Estimated by a model fitted to DFT

[surrogate r2SCAN+rVV10] film of MoP(0001) (P-6m2) on ZrH2(112) (I4/mmm): work of separation = 3.13 J/m²